Machine-learning estimates, not calculations

With ML-HSE06, we obtain for Sc at a site normally held by Si as a nearest neighbour of N at an interstitial site in 4H-SiC a binding energy when E_F lies at the conduction band's bottom of 0.16 eV.
With ML-predicted HSE06, we obtain for a substitutional boron impurity adjacent to a vanadium interstitial defect in diamond cubic silicon an E_bind (Fermi level at the conduction band minimum, positive if bound) of 0.4 eV.
Calculations on Ga on As's site next to Zr on Ga's site in zinc-blende GaAs with estimated HSE06 yield a binding energy (positive if they attract) (between neutral defects) of 1.55 eV.
With surrogate HSE06, we obtain for the zirconium vacancy next to a Cu_i interstitial in monoclinic ZrO2 a binding energy (positive if they attract) (v_Zr(-4) + Cu_i(+1) → v_Zr–Cu_i(-3)) of 2.79 eV.
Calculations on a complex of substitutional Ga on the Ge sublattice and Zn replacing a Ge atom in rutile GeO2 [P42/mnm] with surrogate HSE06 (remark: shallow levels aren't counted) yield a transition level above valence band (-2/-3) of 1.8 eV.
With ML-predicted HSE06, we obtain for Al on the Si sublattice directly beside C on the O sublattice in HfSiO4 [I41/amd] (remark: shallow levels aren't counted) a CBM-referenced depth of ε(-2/-3) of 2.71 eV.
Calculations on N replacing an O atom paired with a Na atom at an interstitial site in zircon (ZrSiO4) with ML-HSE06 yield a fixed-charge binding energy for N_O(+4) + Na_i(+1) → N_O–Na_i(+5) of -0.97 eV.
Calculations on a complex of Al on the Hf site and substitutional Ca on the Zr sublattice in Hf0.5Zr0.5O2 in hafnia's polar orthorhombic form, with Hf and Zr in alternate (001) planes with ML-HSE06 (remark: shallow levels aren't counted) yield a thermodynamic charge transition level (0/-1) from the valence band of 1.1 eV.